Estimated by a model fitted to DFT

* ferroelectric orthorhombic HfO2, complex of lutetium replacing hafnium and magnesium replacing hafnium (Lu(Hf)–Mg(Hf)): ML-estimated DFT-HSE06 pairing energy ((Lu(Hf)–Mg(Hf)) (q = 0) formed from Lu(Hf) (q = -1) + Mg(Hf) (q = +1), positive means attraction) 0.85 eV